Rough figures, taken from calculations and perturbed at random

Formula	Symmetry	Case	Theory	Remark	Result
ZnTe	-	-2 state of Be_Zn–V_Zn pair, zinc-blende	approximate r2SCAN	-	kinetic barrier to long-range diffusion (in all three dimensions) 1.47 eV
GaP	-	+1 state of Au on interstitial sites, zinc-blende	approximate r2SCAN	-	energy barrier for diffusion (excluding formation) (in all three dimensions) 0.55 eV
SiC	-	Ru interstitial in charge state 0, 4H	approximate r2SCAN	-	migration energy (within the (0 0 1) plane) 1.57 eV
Al2O3	C2/m	Cl migration by the vacancy mechanism, θ-phase, on O's site, paired with a vacancy of O, charge +3	approximate r2SCAN	-	hopping barrier for long-range diffusion (along [0 1 0]) 1.99 eV
Au	-	H in interstitial configuration, fcc	approximate r2SCAN	-	kinetic barrier to long-range diffusion (in all three dimensions) 0.41 eV
ZnS	F-43m	H on interstitial sites in the +1 charge state, zinc-blende	approximate HSE06	-	long-range migration barrier (in all three dimensions) 0.42 eV
cubic BN	-	+1 state of Cu in interstitial configuration	approximate HSE06	-	energy barrier for diffusion (excluding formation) (in all three dimensions) 0.54 eV
Y2O3	Ia-3	As atom at an interstitial site in charge state -1, bixbyite	approximate HSE06	-	migration barrier (in all three dimensions) 0.92 eV
BAs	-	interstitial Si [+2], zinc-blende	approximate r2SCAN	In r2SCAN a form with the displaced host atom further from the guest, or the host further rearranged, lies up to 0.8 eV below the lowest compact form	migration barrier (in all three dimensions) 1.84 eV
GeO2	P42/mnm	interstitial gold diffusion, rutile, charge +1	approximate HSE06	-	rate-limiting migration barrier (along [0 0 1]) 0.44 eV
HfSiO4	I41/amd	Sb interstitial in the -1 charge state, zircon-type	approximate HSE06	-	migration enthalpy (along [0 0 1]) 0.39 eV
NiSi2	Fm-3m	Zn migration by the vacancy mechanism, fluorite-type, on Ni's site, paired with a vacancy of Ni	approximate r2SCAN	In r2SCAN the search met a form with two or more host atoms on other elements' sites, 3.2 eV under the path's top	energy barrier for diffusion (excluding formation) (in all three dimensions) 3.65 eV
monoclinic HfO2	-	F_O with a neighbouring V_O carrying total charge +3	approximate HSE06	The guest and the vacancy have formal charges of one sign, so they may repel, and be kept together only by the definition	migration energy (within the (1 0 0) plane) 1.6 eV
ZnO	P63mc	Na_Zn–V_Zn complex carrying total charge -3, wurtzite	approximate r2SCAN	The guest and the vacancy have formal charges of one sign, so they may repel, and be kept together only by the definition	hopping barrier for long-range diffusion (within the (0 0 1) plane) 1.51 eV
Ge	Fd-3m	Ru(i), q = 0, diamond-cubic, unpaired electrons: 2	approximate r2SCAN	-	rate-limiting migration barrier (in all three dimensions) 0.87 eV
CaF2	Fm-3m	indium migration by the interstitial mechanism, fluorite-type, charge +1	approximate HSE06	r2SCAN's barrier changed by -0.34 eV from the smaller supercell to the larger, so it may not be converged in the cell's size	hopping barrier for long-range diffusion (in all three dimensions) 2.14 eV
LaAlO3	-	C interstitial [-2], rhombohedral	approximate HSE06	-	migration barrier (in all three dimensions) 2.64 eV
Y3Al5O12	Ia-3d	vanadium migration by the interstitial mechanism, garnet, charge +2, unpaired electrons: 3	approximate r2SCAN meta-GGA	-	barrier to long-range migration in three dimensions 0.72 eV
diamond	-	B on C moving with a neighbouring V_C in the -2 charge state, unpaired electrons: 1	approximate HSE06	-	activation energy for migration (in all three dimensions) 3.94 eV
SrTiO3	I4/mcm	Cl migration by the interstitial mechanism, tetragonal, charge -1	approximate r2SCAN	-	migration enthalpy (in all three dimensions) 1.74 eV
zircon, ZrSiO4	-	N on the O site paired with a O vacancy with charge +1	approximate r2SCAN	In r2SCAN a form with the empty site further from the guest, or the host further rearranged, lies up to 0.5 eV below the lowest compact form; The r2SCAN search in 96 sites also met a path whose top is at only about 1.8 eV	rate-limiting migration barrier (along [1 0 0]) 2.29 eV
rhombohedral YOF	-	La(Y) diffusing via V(Y), q = -3	approximate r2SCAN	-	migration enthalpy (within the (0 0 1) plane) 3.45 eV
monoclinic ZrO2	-	+6 state of W on interstitial sites	approximate r2SCAN	r2SCAN's barrier changed by -0.81 eV from the smaller supercell to the larger, so it may not be converged in the cell's size; The r2SCAN search in 96 sites also met a path whose top is at only about 2.0 eV	rate-limiting migration barrier (along [1 0 1]) 2.05 eV